# ML estimates for real and hypothetical materials (not calculations)

an ML model of a dielectric-dependent hybrid + SOC run on KNbO₃/AgSbO₃ interface, pseudomorphic on K₀.₅Ag₀.₅NbO₃(001) (remark: this method failed a lab check) finished: CBM of AgSbO₃ relative to KNbO₃ = -1.42 eV